# Output of a DFT surrogate (not calculations)

compound  symmetry  theory  result
silver lead chloride (Ag3Pb2Cl7)  Cmc2_1, orthorhombic  ML-r²SCAN  E_g (r2SCAN, no SOC) 3.00 eV
KPuP2S7  P21/c  ML-r²SCAN+rVV10  minimum lattice thermal conductivity κ_min 0.466 W m-1 K-1